Properties predicted by machine learning for real and hypothetical materials:

ML-r2SCAN+rVV10 gives Cs3GaS3 (P1) a bulk modulus B of 17.2 GPa. ML-r²SCAN predicts that Li2Mo (R32) has a bulk modulus B of 45.6 GPa. ML-r²SCAN predicts that Sr₈O₇(O₂) (P4/mmm) has a bulk modulus B of 86 GPa. ML-r²SCAN gives B₃Ru₂PbI₃F₁₁ (P2₁/c) a bulk modulus B of 19.7 GPa. ML-r2SCAN+U gives Mg₃₀ZnTiO₃₂ (P4/mmm) a bulk modulus B of 168 GPa. ML-r²SCAN predicts that CaGdTiPaO₇ (Imma) has a bulk modulus B of 172 GPa. ML-r2SCAN+rVV10 gives Hf₂SnO₅ (Amm2) a bulk modulus B of 124 GPa. ML-r²SCAN predicts that Ru₃Al₂Cs₄ (Cmcm) has a bulk modulus B of 17.0 GPa. ML-r2SCAN+rVV10 gives CH5B9Br5Cs (P4/nmm) a bulk modulus B of 11.7 GPa. ML-r2SCAN+rVV10 predicts that Cs₂Ag₄Cl₃F₃ (P6₃mc) has a bulk modulus B of 35.3 GPa. ML-r²SCAN gives Mo₂Ir₃Mg (P4/mmm) a bulk modulus B of 255 GPa. ML-r²SCAN predicts that Ba₂CoCuP₂ (P6̄m2) has a bulk modulus B of 62 GPa. ML-r2SCAN+U+rVV10 predicts that C16H12F3NO4 (P-1) has a bulk modulus B of 14.1 GPa. ML-r²SCAN gives PdBi₂ (Fm3̄m) a bulk modulus B of 79 GPa. ML-r²SCAN predicts that TlLaSe₂ (P4₂/mnm) has a bulk modulus B of 37.8 GPa. ML-r²SCAN predicts that Mg₂MnSb₄Rh (Fm3̄) has a bulk modulus B of 64 GPa.